# A fitted model's guesses (not simulated directly)

Compound & Theory & Remark & Predicted E$_g$ (Tauc) [eV] \\
\hline
non-crystalline Al$_{0.69}$Hf$_{0.21}$Zr$_{0.1}$O$_x$ & ML-r2SCAN with HSE06's shift & a learned potential made the glass; this method failed a lab check & 5.68 \\
non-crystalline Sn$_{0.6}$Zn$_{0.26}$W$_{0.14}$O$_x$ & ML-r2SCAN with HSE06's shift & a learned potential made the glass; this method failed a lab check & 3.06 \\
non-crystalline P–Te–S (13 at.% P, 38 at.% Te and 49 at.% S) & ML-r2SCAN with HSE06's shift & a learned potential made the glass; this method failed a lab check & 0.92 \\
amorphous Al43Ti29Si28 oxide & ML-r2SCAN with HSE06's shift & a learned potential made the glass; this method failed a lab check & 4.43 \\
non-crystalline Sr$_{0.49}$Ti$_{0.34}$Ge$_{0.17}$O$_x$ & ML-r2SCAN with HSE06's shift & a learned potential made the glass; this method failed a lab check & 4.77 \\
non-crystalline SiLaO$_x$ (Si:La = 86:14) & ML-r2SCAN with HSE06's shift & a learned potential made the glass; this method failed a lab check & 6.63 \\
amorphous Si79Y17B4 oxynitride with 43% N & ML-r2SCAN with HSE06's shift & a learned potential made the glass; this method failed a lab check & 4.87 \\
amorphous Ge59Al36Mo5 oxynitride with 40% N & ML-r2SCAN with HSE06's shift & a learned potential made the glass; this method failed a lab check & 3.64 \\
amorphous N46Al41La13 oxynitride with 28% N & ML-r2SCAN with HSE06's shift & a learned potential made the glass; this method failed a lab check & 4.09 \\
non-crystalline Mg$_{0.51}$Si$_{0.49}$O$_x$ & ML-r2SCAN with HSE06's shift & a learned potential made the glass; this method failed a lab check & 5.82 \\
non-crystalline Ti–Te–Se (34 at.% Ti, 31 at.% Te and 35 at.% Se) & ML-r2SCAN with HSE06's shift & a learned potential made the glass; this method failed a lab check & 1.35 \\
non-crystalline Zr-Al-O-N (cation ratio Zr:Al = 82:18, N/(N+O) = 0.25) & ML-r2SCAN with HSE06's shift & a learned potential made the glass; this method failed a lab check & 3.60 \\